# Learned estimates of DFT results for known or invented materials (not first-principles results)

formula  symmetry  theory  result
trigonal SrMgTe₂  P3̄m1, no. 164  ML-r2SCAN+rVV10  effective mass of holes 0.61 m₀
orthorhombic RbKPb₂F₆  Amm2, no. 38  ML-r2SCAN  effective mass of holes 1.01 m₀
orthorhombic Ca₂AlTiTe₅  Cmc2₁, no. 36  ML-r2SCAN+rVV10  effective mass of holes 3.3 m₀
triclinic C₂₈H₂₀Ir₂  P1̄, no. 2  ML-r2SCAN+rVV10  effective mass of holes 6.7 m₀
monoclinic AlBO₃ (aluminum orthoborate)  Cc, no. 9  ML-r2SCAN  effective mass of holes 4.6 m₀
V2Al2S7  Fd-3m  ML-r2SCAN+U  effective mass of holes 1.66 m₀
triclinic C₆H₁₂N₂O₅S  P1̄, no. 2  ML-r2SCAN+rVV10  effective mass of holes 13.6 m₀
monoclinic Cr(TeO₃)₂  P2₁/c, no. 14  ML-r2SCAN+U  effective mass of holes 4.2 m₀
tetragonal Cs₂FeSnBr₆  I4/mmm, no. 139  ML-r2SCAN+U+rVV10  effective mass of holes 0.49 m₀
C15H12N2O2Cl  P21  ML-r2SCAN+rVV10  effective mass of holes 9.6 m₀
triclinic Rb₂NaLu₂NbPbSe₈  P1̄, no. 2  ML-r2SCAN+rVV10  effective mass of holes 0.91 m₀
hexagonal KTlSc₂S₄  P6̄m2, no. 187  ML-HSE06 with spin-orbit coupling where it matters, averaged at 300 K, over all directions  average hole effective mass (HSE06) 0.60 m₀
orthorhombic C₃₂H₃₀N₄O₁₀  Amm2, no. 38  ML-r2SCAN+rVV10  effective mass of holes 8.4 m₀
BiSbI2F4  Pca21  ML-r2SCAN  effective mass of holes 1.15 m₀
Mg41Cd5Sb26As4  R-3m  ML-r2SCAN+rVV10  effective mass of holes 0.47 m₀
ZnAl2Te2Se2  P1  ML-r2SCAN+rVV10  effective mass of holes 0.71 m₀
monoclinic Rb₂W(Se₂)₄  P2₁/c, no. 14  ML-r2SCAN+rVV10, averaged at 300 K  avg. m_h* 3.02 m₀
trigonal Si₁₆GeC₇N₃₂  P3̄m1, no. 164  ML-r2SCAN+rVV10  effective mass of holes 2.81 m₀
tetragonal Na₂HfSiSeS₅  I4̄2m, no. 121  ML-r2SCAN+rVV10  effective mass of holes 1.68 m₀
rhombohedral ZrAg₄PtO₆  R3̄m, no. 166  ML-r2SCAN, averaged at 300 K, over all directions  avg. m_h* 2.00 m₀
monoclinic Ra₂CrRhF₁₂  Cm, no. 8  ML-r2SCAN  effective mass of holes 17.7 m₀
tetragonal MgZnTe₂  P4̄m2, no. 115  ML-HSE06 with spin-orbit coupling where it matters, averaged at 300 K, over all directions  average hole effective mass (HSE06) 0.65 m₀
orthorhombic Rb₂PbSn₂Se₄  P2₁2₁2₁, no. 19  ML-r2SCAN+rVV10  effective mass of holes 1.50 m₀
tetragonal K₂MgSn₂S₆  P4₂/mnm, no. 136  ML-r2SCAN  effective mass of holes 1.64 m₀
ErPO4  I41/amd  ML-r2SCAN  effective mass of holes 2.87 m₀
P15H16N2  Pnnn  ML-r2SCAN+rVV10  effective mass of holes 4.6 m₀
monoclinic Mg₂Cd₂TeSe₃  Cm, no. 8  ML-r2SCAN+rVV10  effective mass of holes 0.78 m₀
tetragonal Ag₂PdCl₄ (silver tetrachloropalladate)  P4/ncc, no. 130  ML-r2SCAN  effective mass of holes 2.03 m₀
monoclinic Cr₂Fe₂SnI₁₂  C2/m, no. 12  ML-r2SCAN+U+rVV10  effective mass of holes 2.49 m₀
orthorhombic TeO₂Cl₂  Pmm2, no. 25  ML-r2SCAN+rVV10  effective mass of holes 1.96 m₀
C10H7F5O2  Pnna  ML-r2SCAN+rVV10  effective mass of holes 8.6 m₀
MgSn2WO6  R3  ML-r2SCAN  effective mass of holes 0.92 m₀